{"formula": "junction between In0.5625Ga0.4375As0.75Sb0.25 and In0.9375Al0.0625As0.75P0.25, strained to InP (001)", "xc": "ML-HSE06+SOC", "remark": "this method failed a lab check", "VBO (In0.5625Ga0.4375As0.75Sb0.25 − In0.9375Al0.0625As0.75P0.25) [eV]": 0.38}
{"formula": "rhombohedral La2GdTlH16C12O8", "sg": "R-3", "xc": "ML-DFT (r2SCAN)", "high-frequency dielectric constant ε∞ (r2SCAN)": 2.92}
{"formula": "tetragonal ZrTa5TiCr4Tc", "sg": "P4mm", "xc": "ML-DFT (r2SCAN)", "bulk elastic modulus [GPa]": 180}
{"formula": "monolayer PtTe2 on ZrSiSe", "xc": "ML-r2SCAN+rVV10 with HSE06 band edges", "remark": "this method failed a lab check", "electron Schottky barrier [eV]": 0.92}
{"formula": "GaN(10−10) with a V(110) overlayer", "xc": "ML-r2SCAN+rVV10 with HSE06 band edges", "electron Schottky barrier [eV]": 0.95}
{"formula": "a-Si0.58Hf0.24Mg0.18O1.82", "xc": "ML-DFT (r2SCAN)", "remark": "a learned potential made the glass", "dielectric constant κ (static)": 7.5}
{"formula": "rhombohedral lanthanum molybdenum oxide (La6MoO12)", "sg": "R-3", "xc": "ML-r2SCANh", "remark": "without LO-TO splitting", "highest Γ-point phonon frequency [cm-1]": 733}
{"formula": "hexagonal sodium iron titanium oxide (NaFeTi2O6)", "sg": "P6_3/m", "xc": "ML-hybrid DFT (HSE06)", "estimated E_gap [eV]": 3.88}
{"formula": "a-Sb0.14Se0.86", "xc": "an ML model of a learned potential", "mass per unit volume [g/cm3]": 4.53}
{"formula": "Zn4SeS3", "sg": "R3m", "case": "Ga on Zn's site", "xc": "ML-hybrid DFT (HSE06)", "remark": "further charges may be stable", "(+/0) charge transition level above the VBM [eV]": 2.70}
{"formula": "LaVO4", "sg": "I41/amd", "case": "F on O's site", "xc": "ML-hybrid DFT (HSE06)", "remark": "further charges may be stable", "(+/0) charge transition level above the VBM [eV]": 3.16}
{"formula": "junction between β-AlIn0.25Ga0.75O3 and β-Al1.5In0.25Ga0.25O3, strained to β-Al0.25In0.25Ga1.5O3 (010)", "xc": "an ML model of a dielectric-dependent hybrid+SOC", "remark": "this method failed a lab check", "CBO (β-Al1.5In0.25Ga0.25O3 − β-AlIn0.25Ga0.75O3) [eV]": 0.34}
{"formula": "orthorhombic intermetallic CaMgIr(001) surface", "sg": "Pnma", "xc": "ML-DFT (r2SCAN)", "surface formation energy [J/m2]": 1.00}
{"formula": "Hf3N2", "sg": "R-3c", "case": "(11-23) surface", "xc": "ML-r2SCAN+rVV10", "workfunction [eV]": 3.89}
{"formula": "rhombohedral NaSr6Nb(BO3)6", "sg": "R-3", "xc": "ML-DFT (r2SCAN)", "static εr": 11.7}
{"formula": "trigonal Hf6Sc4Ta10C15N5", "sg": "P-3m1", "xc": "ML-DFT (r2SCAN)", "bulk elastic modulus [GPa]": 278}
{"formula": "cubic gallium aluminum phosphide (Ga3AlP4)", "sg": "P-43m", "case": "neutral vacancy on the phosphorus sublattice, P-rich", "xc": "ML-DFT (r2SCAN)", "defect formation energy [eV]": 4.30}
{"formula": "a-SiO2/a-HfO2 (oxide layer: 75% W + 25% Gd)", "xc": "ML-DFT (r2SCAN)", "remark": "a learned potential made the glass; this method failed a lab check; the HfO2 is largely crystalline", "ΔVth [V]": -0.224}
{"formula": "rhombohedral lithium copper molybdenum oxide (Li3CuMo2O8)", "sg": "R32", "xc": "ML-r2SCAN+U and HSE06", "static εr": 8.8}
{"formula": "Fm-3m ScSe(100) contact on I4_1/a BaWO4(001)", "xc": "ML-r2SCAN+rVV10 with HSE06 band edges", "remark": "this method failed a lab check", "electron Schottky barrier [eV]": 0.73}
{"formula": "FrBiS2", "sg": "R-3m", "xc": "ML-r2SCAN+rVV10", "isotopically pure average lattice thermal conductivity at 300 K (r2SCAN, BTE) [W/m·K]": 1.28}
{"formula": "tetragonal intermetallic Sc3Ag2Zn", "sg": "P4/mmm", "xc": "ML-DFT (r2SCAN)", "modulus of elasticity in shear [GPa]": 39.0}
{"formula": "Mg2VZn", "sg": "P3m1", "xc": "ML-DFT (r2SCAN)", "E_f [eV/atom]": 0.02}
{"formula": "sulvanite-type Cu3TaTe4", "xc": "ML-r2SCAN and r2SCAN+rVV10", "static εr": 9.0}